Estimates for ideal, clean interfaces

P63/mmc CuS(0001) on Pnma PdGe(111) / ML-r2SCAN+rVV10 / work of separation: 1.6 J/m²
Pnma Ni3B(011) on Pnma Ni2Ge(001) / ML-r2SCAN+rVV10 / work of separation: 5.02 J/m²
hexagonal WN(10-10)/cubic PbTiO3(110) / ML-r2SCAN+rVV10 (remark: this method failed a lab check: work of separation) / work of separation: 0.94 J/m²
monoclinic Pt3Si(10-1)/hexagonal LaCu2(10-11) / ML-r2SCAN+rVV10 / work of separation: 3.32 J/m²
CsCl-type TbZn(111)/fcc Pt(111) / ML-r2SCAN+rVV10 / work of separation: 4.6 J/m²
cubic ScSe(100)/rhombohedral NaInSe2(10-14) / ML-r2SCAN+rVV10 (remark: this method failed a lab check: work of separation) / work of separation: 0.76 J/m²
orthorhombic BaAg2(011)/bcc Na(110) / ML-r2SCAN+rVV10 / work of separation: 0.59 J/m²
C49 ZrSi2(001)/cubic C(110) / ML-r2SCAN+rVV10 (remark: this method failed a lab check: work of separation) / work of separation: 4.18 J/m²
I41/amd NbBO4(110) on Fm-3m LaN(100) / ML-r2SCAN+rVV10 / work of separation: 0.86 J/m²
CsCl-type TmTl(111)/trigonal TiTe2(0001) / ML-r2SCAN+rVV10 / work of separation: 1.47 J/m²
hexagonal SrPd5(0001)/tetragonal Bi2OS2(001) / ML-r2SCAN+rVV10 (remark: this method failed a lab check: work of separation) / work of separation: 1.53 J/m²
TiO2(100) (rutile structure)–Al(111) interface / ML-r2SCAN+rVV10 (remark: this method failed a lab check: a work of adhesion's change between two substrates) / work of separation: 1.23 J/m²
tetragonal Mo5Si3(100)/trigonal Ti3O(10-10) / ML-r2SCAN+rVV10 / work of separation: 4.27 J/m²
C2/m NbAs2(001) on P-3m1 Sc2C(01-11) / ML-r2SCAN+rVV10 / work of separation: 2.94 J/m²
P-3m1 CaZn2P2(0001) on I41/a SrMoO4(112) / ML-r2SCAN+rVV10 / work of separation: 0.61 J/m²
Pm-3m ThTe(110) on Cc Cu2SiSe3(010) / ML-r2SCAN+rVV10 (remark: this method failed a lab check: work of separation) / work of separation: 1.6 J/m²
Fm-3m NbC(100) on Pnma SrCO3(101) / ML-r2SCAN+rVV10 (remark: this method failed a lab check: work of separation) / work of separation: 0.62 J/m²
α-Pt2Si(112)/hexagonal NbB2(0001) / ML-r2SCAN+rVV10 / work of separation: 4.66 J/m²
P212121 BaGeO3(001) on P3121 BaZnO2(10-10) / ML-r2SCAN+rVV10 / work of separation: 1.16 J/m²
β′-NbRu(111)/tetragonal GeO2(101) / ML-r2SCAN+rVV10 (remark: this method failed a lab check: work of separation) / work of separation: 3.2 J/m²
Im-3m W(110) on Fm-3m LaMg3(100) / ML-r2SCAN+rVV10 / work of separation: 2.66 J/m²
cubic VN(100)/cubic Pd3Sn(100) / ML-r2SCAN+rVV10 / work of separation: 2.44 J/m²
fcc Ni(111)/tetragonal Zr2Ni(101) / ML-r2SCAN+rVV10 / work of separation: 4.25 J/m²
B2 HoRh(110)/cubic Ta3Al2C(100) / ML-r2SCAN+rVV10 / work of separation: 3.54 J/m²
hexagonal Nb3Se4(10-10)/AlB2-type YSi2(11-20) / ML-r2SCAN+rVV10 / work of separation: 1.28 J/m²
rutile RuO2(101)/A15 Cr3Si(100) / ML-r2SCAN+rVV10 / work of separation: 3.77 J/m²
tetragonal ZrSiSe(001)/hexagonal NbB2(11-20) / ML-r2SCAN+rVV10 / work of separation: 0.76 J/m²
fcc Rh(110)/cubic Rb2Se(110) / ML-r2SCAN+rVV10 (remark: this method failed a lab check: work of separation) / work of separation: 1.17 J/m²
Pd2Si(11−21) (Fe2P structure)–Sr(111) interface / ML-r2SCAN+rVV10 (remark: this method has passed no lab check, and failed one on pairs that react) / work of separation: 2.12 J/m²
body-centered tetragonal In(110)/hexagonal MnBi(10-10) / ML-r2SCAN+rVV10 / work of separation: 1.06 J/m²
cubic ScPt(110)/cubic YB6(110) / ML-r2SCAN+rVV10 / work of separation: 3.08 J/m²
OsB2(110) (ruthenium diboride structure)–Rh(001) interface / ML-r2SCAN+rVV10 (remark: this method has passed no lab check, and failed one on pairs that react) / work of separation: 4.81 J/m²